Machine-learning estimates, not calculations

Q: What does ML-estimated HSE06 give for the Fe_i-Na_i pair in wurtzite GaN in P63mc?
A: The binding energy (positive if they attract) (between neutral defects) is 0.22 eV.

Q: What does surrogate HSE06 give for a Li_i interstitial next to interstitial Na in α-quartz SiO2?
A: The binding energy of the complex formed via Li_i(+1) + Na_i(+1) → Li_i–Na_i(+2) is -1.1 eV.